Task: estimate the ML-r2SCAN result for ordered Ta<sub>0.5</sub>Nb<sub>0.5</sub>Os<sub>3</sub> in P-6m2.
Answer: elastic constant (C11) 550 GPa

Q: What does ML-r²SCAN+U and HSE06 give for the copper nickel vanadium oxide CuNiVO<sub>4</sub> in Cmcm?
A: The elastic constant (C11) is 220 GPa.

Q: What does ML-r²SCAN+rVV10 give for Sr<sub>5</sub>Ge<sub>3</sub>S in I4/mcm?
A: The elastic constant (C11) is 72 GPa.

Task: estimate the ML-r2SCAN result for intermetallic Sr<sub>3</sub>ZnPb<sub>2</sub>Sn in P2/m.
Answer: elastic constant (C11) 61 GPa

Q: What does ML-r²SCAN+rVV10 give for the lanthanum yttrium sulfide La<sub>2</sub>YS in R-3m?
A: The elastic constant (C11) is 77 GPa.

Task: estimate the ML-r2SCAN result for the titanium nickel phosphide TiNiP in P-62m.
Answer: elastic constant (C11) 336 GPa

Task: estimate the ML-r2SCAN result for the niobium vanadium sulfide Nb<sub>4</sub>V<sub>2</sub>S<sub>3</sub> in C2/m.
Answer: elastic constant (C11) 230 GPa

Q: What does ML-r²SCAN+U and HSE06 give for GeMnCr2O6 in R-3?
A: The elastic constant (C11) is 376 GPa.

Task: estimate the ML-r2SCAN result for intermetallic Ni<sub>5</sub>Co<sub>2</sub>Sn in I4/mmm.
Answer: elastic constant (C11) 288 GPa

Task: estimate the ML-r2SCAN result for Mg<sub>2</sub>PTa in P2<sub>1</sub>/m.
Answer: elastic constant (C11) 168 GPa

Task: estimate the ML-r2SCAN result for Li9Cu3C6O2 in R-3c.
Answer: elastic constant (C11) 155 GPa

Q: What does ML-r2SCAN give for the ruthenium iron magnesium germanide Ru<sub>2</sub>FeMg<sub>3</sub>Ge<sub>4</sub> in P-4m2?
A: The elastic constant (C11) is 182 GPa.

Task: estimate the ML-r²SCAN+rVV10 and r²SCAN result for MgIn<sub>2</sub>Te<sub>2</sub>Se<sub>2</sub> in C2.
Answer: elastic constant (C11) 45 GPa

Task: estimate the ML-r2SCAN result for Sc<sub>6</sub>B<sub>4</sub>I<sub>5</sub>F<sub>25</sub> in Pnnm.
Answer: elastic constant (C11) 55 GPa

Task: estimate the ML-r2SCAN result for intermetallic Sc<sub>3</sub>NiRh<sub>2</sub>In<sub>3</sub> in P-6m2.
Answer: elastic constant (C11) 171 GPa

Q: What does ML-r2SCAN give for intermetallic BaSc<sub>2</sub>V<sub>2</sub>Sn<sub>2</sub> in Immm?
A: The elastic constant (C11) is 102 GPa.

Task: estimate the ML-r²SCAN+U result for TmMnBO<sub>5</sub> in P1.
Answer: elastic constant (C11) 340 GPa

Q: What does ML-r²SCAN+rVV10 give for Zr4CuO2 in Cmcm?
A: The elastic constant (C11) is 274 GPa.

Q: What does ML-r2SCAN give for Al<sub>4</sub>InAgB<sub>2</sub>Pt<sub>3</sub> in P3m1?
A: The elastic constant (C11) is 236 GPa.

Task: estimate the ML-r2SCAN result for intermetallic NbZn<sub>4</sub> in I4/m.
Answer: elastic constant (C11) 184 GPa

Q: What does ML-r²SCAN+rVV10 give for intermetallic LaMg<sub>4</sub>Bi<sub>5</sub> in P6<sub>3</sub>mc?
A: The elastic constant (C11) is 68 GPa.

Q: What does ML-r²SCAN+rVV10 give for Mg<sub>3</sub>BeZnCd<sub>3</sub>Te<sub>8</sub> in P-43m?
A: The elastic constant (C11) is 57 GPa.

Task: estimate the ML-r²SCAN+rVV10 result for Rb2TiI6 in #225.
Answer: elastic constant (C11) 22 GPa

Q: What does ML-r2SCAN give for the rubidium tin fluoride RbSnF<sub>3</sub> in P-1?
A: The elastic constant (C11) is 31 GPa.